Approximate values from a learned model for real and hypothetical materials (not simulated directly):

compound	symmetry	functional	Poisson ratio
Er2ZnS4	Pnma	ML-r2SCAN meta-GGA	0.31
ZrNi5Cu2	I4/mmm	ML-r2SCAN meta-GGA	0.32
Ti4MoPS2	P-3m1	ML-r2SCAN meta-GGA	0.28
Cu$_6$In	P4/nmm, No. 129	ML-r2SCAN meta-GGA	0.38
BaAl2Te4	Cccm	ML-r2SCAN+rVV10	0.25
DyRh2Si	Pnnm	ML-r2SCAN meta-GGA	0.32
HfTiFe$_2$Sb$_2$	P$\bar{4}$m2, No. 115	ML-r2SCAN meta-GGA	0.25
Zn$_2$Cu$_2$RuO$_5$	P2/c, No. 13	ML-r2SCAN meta-GGA	0.38
Ti$_8$Zn$_8$Co$_8$CuPt$_7$	Pmma, No. 51	ML-r2SCAN meta-GGA	0.31
La16Ir4In4O	F-43m	ML-r2SCAN meta-GGA	0.32
Ti$_3$Co$_4$	Immm, No. 71	ML-r2SCAN meta-GGA	0.29
Sc$_4$Ge$_2$F	R$\bar{3}$m, No. 166	ML-r2SCAN meta-GGA	0.26
Pd3AlH	P4/mbm	ML-r2SCAN meta-GGA	0.34
MgTi$_{18}$Fe$_{19}$Rh$_3$	Fmmm, No. 69	ML-r2SCAN meta-GGA	0.27
Co$_2$NiAl$_3$	P4/mmm, No. 123	ML-r2SCAN meta-GGA	0.24
LaIn2Ga	Amm2	ML-r2SCAN meta-GGA	0.26
MnNi$_3$P$_3$Pd$_6$Pt$_7$	P$\bar{1}$, No. 2	ML-r2SCAN meta-GGA	0.37
Sc$_4$Fe$_4$BO$_3$	P3m1, No. 156	ML-r2SCAN meta-GGA	0.25
Ge$_5$Pd$_4$As$_6$	Immm, No. 71	ML-r2SCAN meta-GGA	0.32
CaLa$_3$	R$\bar{3}$, No. 148	ML-r2SCAN meta-GGA	0.25
PmBi$_2$O$_4$Cl	P4/mmm, No. 123	ML-r2SCAN meta-GGA	0.29
MnRhO$_4$	P2$_1$/c, No. 14	ML-r2SCAN+U	0.28
O$_2$Sr$_3$Hf$_6$	P$\bar{6}$m2, No. 187	ML-r2SCAN meta-GGA	0.25
Gd$_2$SiSe$_5$	P2$_1$/c, No. 14	ML-r2SCAN meta-GGA	0.29
ScFe8Ge5O22	P-3m1	ML-r2SCAN+U	0.32
La$_4$SiNi$_6$Ge$_4$	P3m1, No. 156	ML-r2SCAN meta-GGA	0.35
Ti2Co4ZnPd	P4mm	ML-r2SCAN meta-GGA	0.29
titanium pyroarsenate (TiAs$_2$O$_7$)	Pa$\bar{3}$, No. 205	ML-r2SCAN meta-GGA	0.31
Ir2Mo3O12	R-3c	ML-r2SCAN+U	0.27
Mg$_4$IrIn	C2/c, No. 15	ML-r2SCAN meta-GGA	0.33
ordered CoSn$_{0.5}$Ge$_{0.5}$	P$\bar{6}$m2, No. 187	ML-r2SCAN meta-GGA	0.29
Zr$_4$C$_3$H	R$\bar{3}$m, No. 166	ML-r2SCAN meta-GGA	0.21